Estimates for ideal, clean interfaces

## molybdenum(100)/lead sesquioxide (100)
surrogate r2SCAN+rVV10 results
remark: this method failed a lab check: work of separation
W_sep: 3.03 J/m²

## P-3m1 SrMg2As2(0001) on R-3m RbPrSe2(0001)
surrogate r2SCAN+rVV10 results
W_sep: 0.38 J/m²

## yttrium tantalate (001)/arsenic telluride (001)
surrogate r2SCAN+rVV10 results
W_sep: 0.41 J/m²

## monoclinic molybdenum dioxide (10-1)/cubic zirconia(110)
surrogate r2SCAN+rVV10 results
remark: this method failed a lab check: work of separation
W_sep: 1.16 J/m²